ML-r2SCAN+rVV10 gives monolayer ZrNCl on V(110) an energy per unit area to separate the interface into unrelaxed slabs of 1.02 J/m2.
ML-r²SCAN predicts that Ti3Pt on amorphous SiO2 (remark: a learned potential made the glass) has a work per unit area to separate the interface without relaxation of 2.79 J/m2.
ML-HSE06 with spin–orbit coupling gives the InGaAs (37.5% In)/In0.125Al0.25Ga0.625As0.125Sb0.875 heterojunction, (001) orientation, at the in-plane lattice constant of GaSb (remark: this method failed a lab check) a ΔEc (In0.125Al0.25Ga0.625As0.125Sb0.875 relative to In0.375Ga0.625As) of 0.89 eV.
ML-r²SCAN predicts that V_Se^{0} in Hf9Pb4Se (P63/mmc) (selenium-rich environment) has an energy of formation of 3.61 eV.